Machine-learning estimates, not calculations

Formula & Case & Functional & Migration barrier [eV] \\
\hline
ZnTe & W on the Zn site paired with a Zn vacancy carrying total charge -2, zinc-blende & ML-predicted r2SCAN & 1.61 \\